Machine-learning estimates:

When single-layer PdSe2 on a HfSiS electrode is calculated with ML-r2SCAN+rVV10, the unrelaxed work of separation is 0.27 J/m².